ML-r2SCAN+rVV10 predicts that amorphous Ge25Sb8Se67 (remark: a learned potential made the glass) has a formation energy relative to the pure elements of -0.2 eV/atom. ML-r2SCAN+rVV10 predicts that amorphous Si34H29C28N9 at 2.652 g/cm³ (remark: a learned potential made the glass) has a formation energy relative to the pure elements of -0.1 eV/atom. ML-r2SCAN+rVV10 predicts that amorphous In58Zn33W9 oxide (remark: a learned potential made the glass) has a formation energy relative to the pure elements of -1.8 eV/atom. ML-r2SCAN+rVV10 predicts that amorphous C55Si26B19 at 2.434 g/cm³ (remark: a learned potential made the glass) has a formation energy relative to the pure elements of 0.4 eV/atom. ML-r2SCAN+rVV10 predicts that amorphous Si66Fe18B16 oxide (remark: a learned potential made the glass) has a formation energy relative to the pure elements of -2.8 eV/atom. ML-r2SCAN+rVV10 predicts that glassy InGeZnSnOx (In:Ge:Zn:Sn = 61:20:15:4) (remark: a learned potential made the glass) has a formation energy relative to the pure elements of -1.7 eV/atom. ML-r2SCAN meta-GGA gives melt-quenched amorphous Fe–Mo–B (79 at.% Fe, 9 at.% Mo and 12 at.% B) (remark: a learned potential made the glass) a formation energy relative to the pure elements of 0.1 eV/atom. ML-r2SCAN+rVV10 predicts that glassy Ge–Se–S (42 at.% Ge, 48 at.% Se and 10 at.% S) (remark: a learned potential made the glass) has a formation energy relative to the pure elements of -0.2 eV/atom. ML-r2SCAN meta-GGA gives amorphous Co56P24B20 (remark: a learned potential made the glass) a formation energy relative to the pure elements of -0.2 eV/atom. ML-r2SCAN+rVV10 predicts that glassy Si-Y-Al-O-N (cation ratio Si:Y:Al = 47:46:7, N/(N+O) = 0.15) (remark: a learned potential made the glass) has a formation energy relative to the pure elements of -3.1 eV/atom. ML-r2SCAN+rVV10 gives glassy InTaOx (In:Ta = 51:49) (remark: a learned potential made the glass) a formation energy relative to the pure elements of -2.5 eV/atom. ML-r2SCAN+rVV10 predicts that glassy Ga–In–Se (28 at.% Ga, 15 at.% In and 57 at.% Se) (remark: a learned potential made the glass) has a formation energy relative to the pure elements of -0.6 eV/atom. ML-r2SCAN+rVV10 predicts that glassy B:H (41 at.% H, ρ = 1.469 g/cm³) (remark: a learned potential made the glass) has a formation energy relative to the pure elements of 0.0 eV/atom. ML-r2SCAN+rVV10 predicts that glassy ScH (atomic ratio Sc:H = 60:40, ρ = 2.464 g/cm³) (remark: a learned potential made the glass) has a formation energy relative to the pure elements of -0.3 eV/atom. ML-r2SCAN+rVV10 gives amorphous Al93Mg4B3 oxynitride with 39% N (remark: a learned potential made the glass) a formation energy relative to the pure elements of -2.4 eV/atom. ML-r2SCAN meta-GGA gives amorphous Co44W31B25 (remark: a learned potential made the glass) a formation energy relative to the pure elements of 0.1 eV/atom. ML-r2SCAN+rVV10 predicts that glassy AlGeSiOx (Al:Ge:Si = 54:34:12) (remark: a learned potential made the glass) has a formation energy relative to the pure elements of -2.6 eV/atom. ML-r2SCAN+rVV10 predicts that amorphous Si86Mg14 oxynitride with 21% N (remark: a learned potential made the glass) has a formation energy relative to the pure elements of -2.5 eV/atom. ML-r2SCAN+rVV10 predicts that glassy Zn–Se–S (3 at.% Zn, 80 at.% Se and 17 at.% S) (remark: a learned potential made the glass) has a formation energy relative to the pure elements of 0.1 eV/atom. ML-r2SCAN+rVV10 gives amorphous Al34Ti34Fe32 oxide (remark: a learned potential made the glass) a formation energy relative to the pure elements of -2.9 eV/atom. ML-r2SCAN+rVV10 gives glassy zirconium yttrium oxide (Y/(Zr+Y) = 0.11) (remark: a learned potential made the glass) a formation energy relative to the pure elements of -3.7 eV/atom. ML-r2SCAN+rVV10 predicts that glassy ZrTaLaOx (Zr:Ta:La = 59:35:6) (remark: a learned potential made the glass) has a formation energy relative to the pure elements of -3.5 eV/atom. ML-r2SCAN meta-GGA gives melt-quenched amorphous Co–Fe–W–B (34 at.% Co, 25 at.% Fe, 12 at.% W and 29 at.% B) (remark: a learned potential made the glass) a formation energy relative to the pure elements of 0.0 eV/atom. ML-r2SCAN+rVV10 gives amorphous In56Hf17Sn18W9 oxide (remark: a learned potential made the glass) a formation energy relative to the pure elements of -2.2 eV/atom. ML-r2SCAN+rVV10 predicts that glassy Si–Sb–Te (44 at.% Si, 38 at.% Sb and 18 at.% Te) (remark: a learned potential made the glass) has a formation energy relative to the pure elements of 0.1 eV/atom. ML-r2SCAN+rVV10 gives glassy TiTaGeOx (Ti:Ta:Ge = 38:33:29) (remark: a learned potential made the glass) a formation energy relative to the pure elements of -2.7 eV/atom. ML-r2SCAN+rVV10 gives glassy Ge–Sb–Te–Se (37 at.% Ge, 15 at.% Sb, 25 at.% Te and 23 at.% Se) (remark: a learned potential made the glass) a formation energy relative to the pure elements of 0.0 eV/atom. ML-r2SCAN+rVV10 predicts that amorphous Ni64W30Se6 oxide (remark: a learned potential made the glass) has a formation energy relative to the pure elements of -1.9 eV/atom. ML-r2SCAN meta-GGA predicts that melt-quenched amorphous Ni–Fe–Hf (48 at.% Ni, 46 at.% Fe and 6 at.% Hf) (remark: a learned potential made the glass) has a formation energy relative to the pure elements of 0.0 eV/atom. ML-r2SCAN+rVV10 gives glassy SiBiTeBaOx (Si:Bi:Te:Ba = 47:26:16:11) (remark: a learned potential made the glass) a formation energy relative to the pure elements of -2.3 eV/atom. ML-r2SCAN+rVV10 predicts that glassy Ba–Ge–S–O (7 at.% Ba, 25 at.% Ge, 15 at.% S and 53 at.% O) (remark: a learned potential made the glass) has a formation energy relative to the pure elements of -1.7 eV/atom. ML-r2SCAN+rVV10 gives glassy titanium yttrium aluminum oxide (Y/(Ti+Y+Al) = 0.16, Al/(Ti+Y+Al) = 0.08) (remark: a learned potential made the glass) a formation energy relative to the pure elements of -3.4 eV/atom.